Machine-learning estimates for known or invented materials

With ML-r2SCAN+rVV10, we obtain for a film of tetragonal WSi2 (110) on tetragonal TeO2 (100), fit 3 (remark: this method failed a lab check) an ideal work of separation (W_sep) of 1.32 J m-2. Calculations on Fm-3m Ir2P(100) on P213 RuGe(100) with ML-r2SCAN+rVV10 (remark: this method failed a lab check) yield an ideal work of separation (W_sep) of 4.58 J m-2. With ML-r2SCAN+rVV10, we obtain for a film of orthorhombic BaCl2 (001) on tetragonal Hf2Ge (211) (remark: this method failed a lab check) an ideal work of separation (W_sep) of 0.83 J m-2. With ML-r2SCAN+rVV10, we obtain for a film of rhombohedral Sb2Te3 (0001) on hexagonal Ti5Si3 (0001) (remark: this method failed a lab check) an ideal work of separation (W_sep) of 2.24 J m-2.